Estimates for ideal, clean interfaces

Task: estimate the ML-estimated r2SCAN+rVV10 result for Cu2GeTe3(101) [Imm2] on a CaMg2Bi2(0001) [P-3m1] substrate (remark: this method failed a lab check: work of separation).
Answer: work of separation 0.76 J/m²

Task: estimate the ML-estimated r2SCAN+rVV10 result for Hf(0001) on O-ended PdCoO2(0001) (delafossite structure) (remark: this method has passed no lab check, and failed one on pairs that react).
Answer: work of separation 6.1 J/m²